Machine-learning estimates, not calculations

film of silica(001) [P41212] on cubic Ca3SnO(100); surrogate r²SCAN+rVV10; work of separation per unit area 2.6 J/m^2
film of tetragonal Y2BiO2(103) on cubic beryllium telluride (110); surrogate r²SCAN+rVV10 (remark: this method failed a lab check: work of separation); work of separation per unit area 0.7 J/m^2